Compound & Space group & System & Functional & Remark & Result \\
\hline
CdYPSe & P3m1, no. 156 & - & ML-r²SCAN+rVV10 & - & formation energy -1.27 eV per atom \\
Hf$_3$Ge$_2$Al$_7$ & R-3m, no. 166 & - & ML-DFT (r2SCAN) & - & estimated band gap 0.00 eV \\
FeCuS & P21/c & P on S's site, in the growth that favours it most & ML-r²SCAN with HSE06 band edges & further charges may be stable & formation energy with Fermi level in mid gap 0.66 eV \\
selenium trioxide (SeO$_3$) & Pnma, no. 62 & (100) surface, from the bulk band edges & ML-hybrid DFT (HSE06) & - & ionization potential 10.72 eV \\
CuK$_3$Cl$_8$ & C2/m, no. 12 & - & ML-DFT (r2SCAN) & without LO-TO splitting & highest zone-center phonon frequency 354 cm⁻¹ \\
single-layer SnS$_2$/TaC (100) interface & - & - & ML-r²SCAN+rVV10 & - & unrelaxed work of separation 1.32 J/m² \\
Cs(UF6)F & Imma & - & ML-DFT (r2SCAN) & without LO-TO splitting & highest zone-center phonon frequency 635 cm⁻¹ \\
film of crystalline Zr$_3$TaN$_4$ on a-HfO$_2$, interfacial oxygen 4.5 nm⁻² & - & - & ML-DFT (r2SCAN) & a learned potential made the glass; this method failed a lab check & effective work function 4.14 eV \\